Estimated by a model fitted to DFT

monoclinic ZrO2 in P21/c, nearest-neighbor pair of a Cr_i interstitial and substitutional Y on the Zr sublattice
functional: surrogate HSE06
binding energy (positive if they attract) (Y_Zr(-1) + Cr_i(+2) → Y_Zr–Cr_i(+1)): 0.64 eV